# Properties predicted by machine learning for materials that may not exist

Calculations on monoclinic Ag2BiF6Ga (space group C2/m, no. 12) with ML-r2SCAN meta-GGA yield a m_e* of 0.79 m_0.